Estimated by a model fitted to DFT

We ran ML-estimated HSE06 on a Ni–W defect pair (Ni_Hf–W_Hf) in monoclinic hafnium oxide (remark: shallow levels aren't counted) and found that its transition level ε(1+/2+) measured from the VBM is 1.06 eV.
We ran ML-estimated HSE06 on a Pt–Cu defect pair (Pt_Si–Cu_i) in diamond cubic silicon [Fd-3m] (remark: shallow levels aren't counted) and found that its transition level ε(1-/0) measured from the VBM is 0.84 eV.
We ran ML-predicted HSE06 on Li on Si's site next to a vacancy of C in 4H-SiC [P63mc] (remark: shallow levels aren't counted) and found that its transition level ε(2-/1-) measured from the VBM is 2.65 eV.
We ran ML-HSE06 on a Mg–Na defect pair (Mg_Al–Na_Al) in wurtzite aluminum nitride [P6_3mc] (remark: shallow levels aren't counted) and found that its transition level ε(2-/1-) measured from the VBM is 1.69 eV.
When a Se–H defect pair (Se_O–H_i) in quartz-type germanium dioxide is calculated with ML-predicted HSE06 (remark: shallow levels aren't counted), the transition level ε(1+/2+) measured from the VBM is 0.73 eV.
When the Zn vacancy neighboring substitutional B on the Zn site in ZnO (zinc oxide) is calculated with ML-predicted HSE06 (remark: shallow levels aren't counted), the transition level ε(0/1+) measured from the VBM is 0.4 eV.
When a Si–Co defect pair (Si_Zr–Co_i) in monoclinic zirconia [P2_1/c] is calculated with ML-HSE06 (remark: shallow levels aren't counted), the transition level ε(0/1+) measured from the VBM is 3.88 eV.
When La on Sc's site next to S on O's site in cubic Sc2O3 [Ia-3] is calculated with ML-predicted HSE06 (remark: shallow levels aren't counted), the transition level ε(1-/0) measured from the VBM is 5.5 eV.
When a Sr–Cu defect pair (Sr_Al–Cu_i) in theta-alumina is calculated with ML-predicted HSE06 (remark: shallow levels aren't counted), the transition level ε(0/1+) measured from the VBM is 2.69 eV.
We ran estimated HSE06 on a Sc–Ga defect pair (Sc_Ga–Ga_i) in monoclinic gallium oxide (remark: shallow levels aren't counted) and found that its transition level ε(1+/3+) measured from the VBM is 3.64 eV.
When a Ti–vacancy defect pair (Ti_Al–Vac_O) in rhombohedral lanthanum aluminate is calculated with surrogate HSE06 (remark: shallow levels aren't counted), the transition level ε(2+/3+) measured from the VBM is 3.32 eV.
We ran ML-predicted HSE06 on a C–Ta defect pair (C_Ga–Ta_Ga) in wurtzite gallium nitride [P6_3mc] (remark: shallow levels aren't counted) and found that its transition level ε(0/1+) measured from the VBM is 3.01 eV.